Estimated by a model fitted to DFT

L12 VIr$_{3}$(110) on top of body-centered tetragonal In(001) by surrogate r²SCAN+rVV10 -> ideal work of separation (W$_{sep}$) 3.51 J/m^2
tetragonal Sr$_{4}$As$_{2}$O(101) on top of rhombohedral MgTiO$_{3}$(0001) by surrogate r²SCAN+rVV10 -> ideal work of separation (W$_{sep}$) 1.52 J/m^2
Pm-3m TmTl(100) on Fd-3m ZnCr2O4(100) by surrogate r²SCAN+rVV10 (remark: this method failed a lab check: work of separation) -> ideal work of separation (W$_{sep}$) 4.32 J/m^2
orthorhombic MoO$_{3}$(100) on top of orthorhombic LaScO$_{3}$(100) by surrogate r²SCAN+rVV10 -> ideal work of separation (W$_{sep}$) 0.61 J/m^2
aragonite-type LaBO$_{3}$(101) on top of SiO$_{2}$(001) (P4$_{1}$2$_{1}$2) by surrogate r²SCAN+rVV10 -> ideal work of separation (W$_{sep}$) 2.3 J/m^2
rhombohedral KDyS$_{2}$(0001) on top of cubic AlAs(100) by surrogate r²SCAN+rVV10 -> ideal work of separation (W$_{sep}$) 0.34 J/m^2
cubic SnTe(100) on top of tetragonal ZnP$_{2}$(001) by surrogate r²SCAN+rVV10 -> ideal work of separation (W$_{sep}$) 0.52 J/m^2
antifluorite-type Li$_{2}$O(111) covered by Cu(111) by surrogate r²SCAN+rVV10 (remark: this method failed a lab check: a work of adhesion's change between two substrates) -> separation work 0.63 J/m^2
Pm-3n Mo3Si(100) on Fm-3m Ba2MgWO6(110) by surrogate r²SCAN+rVV10 (remark: this method failed a lab check: work of separation) -> ideal work of separation (W$_{sep}$) 1.38 J/m^2
tetragonal MoO$_{2}$(101) on top of α-Cr$_{2}$O$_{3}$(0001) by surrogate r²SCAN+rVV10 (remark: this method failed a lab check: work of separation) -> ideal work of separation (W$_{sep}$) 1.69 J/m^2
bcc W(111) on top of cubic ZnS(110) by surrogate r²SCAN+rVV10 (remark: this method failed a lab check: work of separation) -> ideal work of separation (W$_{sep}$) 2.11 J/m^2
cubic PtSn$_{2}$(110) on top of fcc Cu(100) by surrogate r²SCAN+rVV10 -> ideal work of separation (W$_{sep}$) 2.32 J/m^2
TaN-terminated TaN(10$\bar{1}$1) (tungsten carbide type) covered by Ir(111) by surrogate r²SCAN+rVV10 (remark: this method has passed no lab check, and failed one on pairs that react) -> separation work 3.83 J/m^2
hexagonal CrSi$_{2}$(10$\bar{1}$0) on top of rhombohedral RbHoSe$_{2}$(10$\bar{1}$4) by surrogate r²SCAN+rVV10 -> ideal work of separation (W$_{sep}$) 1.25 J/m^2
cubic MgAg(100) on top of rock-salt LaBi(100) by surrogate r²SCAN+rVV10 -> ideal work of separation (W$_{sep}$) 1.41 J/m^2
rhombohedral LaCuO$_{3}$(01$\bar{1}$2) on top of tetragonal Cs$_{2}$HgO$_{2}$(110) by surrogate r²SCAN+rVV10 (remark: this method failed a lab check: work of separation) -> ideal work of separation (W$_{sep}$) 0.81 J/m^2
I4/mcm Zr2Ni(110) on P63/mmc Sm(0001) by surrogate r²SCAN+rVV10 -> ideal work of separation (W$_{sep}$) 2.84 J/m^2
fcc Ni(111) on top of trigonal GaAsO$_{4}$(0001) by surrogate r²SCAN+rVV10 (remark: this method failed a lab check: work of separation) -> ideal work of separation (W$_{sep}$) 1.74 J/m^2
orthorhombic AuSn$_{4}$(001) on top of bcc W(100) by surrogate r²SCAN+rVV10 -> ideal work of separation (W$_{sep}$) 3.25 J/m^2
trigonal Tm$_{2}$O$_{2}$S(0001) on top of orthorhombic SrCaSi(001) by surrogate r²SCAN+rVV10 -> ideal work of separation (W$_{sep}$) 1.13 J/m^2
P4/mmm K₂PtCl₄(001)/Pm3̄m Ca₃SnO(100) by surrogate r²SCAN+rVV10 -> ideal work of separation (W$_{sep}$) 1.18 J/m^2
Tl(0001) on W5Si3(101) (W5Si3 structure) by surrogate r²SCAN+rVV10 (remark: this method has passed no lab check, and failed one on pairs that react) -> separation work 1.7 J/m^2
marcasite-type NiSb$_{2}$(010) on top of scheelite CaWO$_{4}$(001) by surrogate r²SCAN+rVV10 (remark: this method failed a lab check: work of separation) -> ideal work of separation (W$_{sep}$) 0.32 J/m^2
tetragonal KrF$_{2}$(101) on top of orthorhombic BaNb$_{2}$O$_{6}$(001) by surrogate r²SCAN+rVV10 -> ideal work of separation (W$_{sep}$) 0.76 J/m^2
Sr-terminated orthorhombic perovskite-type SrHfO$_{3}$(101) covered by Fe(110) by surrogate r²SCAN+rVV10 (remark: this method failed a lab check: a work of adhesion's change between two substrates) -> separation work 1.19 J/m^2
cubic MgPd(110) on top of cubic HoTl(110) by surrogate r²SCAN+rVV10 -> ideal work of separation (W$_{sep}$) 2.12 J/m^2
Pnma Ca2Si(001) on I41/a BaWO4(112) by surrogate r²SCAN+rVV10 -> ideal work of separation (W$_{sep}$) 1 J/m^2
CsCl-type NdCd(100) on top of cubic MgS(100) by surrogate r²SCAN+rVV10 (remark: this method failed a lab check: work of separation) -> ideal work of separation (W$_{sep}$) 1.66 J/m^2
tetragonal VNi$_{3}$(001) on top of cubic LaNi$_{2}$(110) by surrogate r²SCAN+rVV10 -> ideal work of separation (W$_{sep}$) 3.82 J/m^2
cubic TiPtGe(110) on top of cubic InAs(100) by surrogate r²SCAN+rVV10 -> ideal work of separation (W$_{sep}$) 2.34 J/m^2
rhombohedral HgIn(10$\bar{1}$4) on top of bcc Ta(100) by surrogate r²SCAN+rVV10 -> ideal work of separation (W$_{sep}$) 2.75 J/m^2
cubic LaPd$_{3}$(110) on top of orthorhombic BaZnOS(010) by surrogate r²SCAN+rVV10 (remark: this method failed a lab check: work of separation) -> ideal work of separation (W$_{sep}$) 1.22 J/m^2